Calculated results with some random noise added

Formula  Space group  Case  Method  Remark  Result
wurtzite GaN  -  Cd-on-Ga substitution directly beside a vacancy on the Ga sublattice  approximate HSE06  Cd_Ga–v_Ga(+2) can rearrange into a lower defect; the host may rearrange around Cd_Ga–v_Ga(+2); Cd_Ga–v_Ga(+1) can rearrange into a lower defect; the host may rearrange around Cd_Ga–v_Ga(+1); Cd_Ga–v_Ga can rearrange into a lower defect  transition level above valence band (+2/+1) 0.19 eV
baddeleyite (ZrO2)  -  Cl occupying one O site and an extra H atom between lattice sites side by side  approximate HSE06  at or just beyond a band edge in HSE06  -1/-2 level relative to the VBM 5.25 eV
diamond cubic Si  Fd-3m  Sb atom occupying a Si site paired with a vacant Si site  approximate HSE06  at or just beyond a band edge in HSE06  +2/+1 level relative to the VBM -0.14 eV
zinc-blende AlAs  F-43m  complex of the Al vacancy and the As monovacancy at nearest-neighbour separation  approximate HSE06  -  location of ε(+1/0) above the valence band edge 0.9 eV
SiGe, ordered as zinc blende (the real alloy is random)  -  Sn on Ge's site next to interstitial H  approximate HSE06  Sn_Ge–H_i(+1) can rearrange into a lower defect  ε(+1/-1) − E_V 0.51 eV
germanium  -  S on Ge's site next to interstitial O  approximate HSE06  at or just beyond a band edge in HSE06  ε(0/-1) above the valence band maximum 0.72 eV
β-Ga2O3  -  nearest-neighbour configuration of the Be_Ga substitutional defect and Mg on the Ga sublattice  approximate HSE06  -  thermodynamic charge transition level (-1/-2) from the valence band 1.4 eV
α-quartz SiO2  P3221  nearest-neighbour pair of C occupying one O site and a single C atom replacing O  approximate HSE06  the host may rearrange around C_O–C_O(+2)  transition level for +2/0 relative to the VBM 1.74 eV
α-Al2O3  -  Ga-on-Al substitution with one N atom in place of a host O atom as its nearest neighbour  approximate HSE06  -  (+2/+1) level measured from the valence band maximum 0.54 eV
CaF2  Fm-3m  La on Ca's site next to La on Ca's site  approximate HSE06  the host may rearrange around La_Ca–La_Ca(-1)  0/-1 thermodynamic level (from VBM) 8.54 eV
wurtzite AlN  -  nearest-neighbour configuration of Sc occupying one Al site and Ti at a site normally held by Al  approximate HSE06  -  0/-1 level relative to the VBM 4.56 eV
CuAu-type InGaAs2  -  Be on Ga's site next to a vacancy of As, an ordered alloy  approximate HSE06  -  transition level for +2/0 relative to the VBM -0.42 eV
zinc-blende InP  -  C on P's site next to P on In's site  approximate HSE06  -  transition level above valence band (+1/0) 1.49 eV
monoclinic HfO2  -  one S atom in place of a host O atom as a nearest neighbour of an extra H atom between lattice sites  approximate HSE06  a level of S_O–H_i may be missing  transition level above valence band (+3/+1) 2.13 eV
rock-salt MgO  -  Ga occupying one Mg site directly beside one N atom in place of a host O atom  approximate HSE06  -  transition level above valence band (0/-2) 6.45 eV
4H-SiC  -  vanadium dopant on a silicon site neighboring a magnesium dopant on a silicon site  approximate HSE  -  (-/2-) CTL above the VBM 2.15 eV
HfZrO4  Pc  Ti_Hf substitution paired with yttrium in place of one hafnium atom, an ordered alloy  approximate HSE06  -  ε(-2/-3) referenced to the valence band edge 4.99 eV
alpha-quartz GeO2  P3121  Al on Ge's site next to a vacancy of O  approximate HSE06  -  (+1/0) level measured from the valence band maximum 3.03 eV
bulk hexagonal BN  -  complex of Mg replacing a B atom and a vacancy on the B site  approximate HSE06  Mg_B–v_B(0) can rearrange into a lower defect; Mg_B–v_B(0) has rearranged away from the named sites; Mg_B–v_B(-1) has rearranged away from the named sites; Mg_B–v_B can rearrange into a lower defect  E(0/-1) − E_VBM 1.8 eV
B4 ZnO  -  single Li atom replacing Zn as a nearest neighbour of S at a site normally held by O  approximate HSE06  Li_Zn–S_O(+3) has rearranged away from the named sites; Li_Zn–S_O(+3) may not be converged  thermodynamic +3/+1 level above the valence band 0.74 eV
β-Si3N4  -  Al_Si-C_N complex  approximate HSE06  -  0/-1 ionization level above the VBM 2.12 eV
orthorhombic Si2N2O  -  C on the N sublattice in the first coordination shell of substitutional C on the N site  approximate HSE06  -  thermodynamic charge transition level (-1/-2) from the valence band 3.71 eV
anatase TiO2  -  Mg_Ti-H_i pair  approximate HSE06  the host may rearrange around Mg_Ti–H_i(+1)  +1/-1 level, VBM-referenced 1.17 eV
2H-WSe2  P63/mmc  V_Se-V_Se pair  approximate HSE06  -  location of ε(0/-1) above the valence band edge 0.53 eV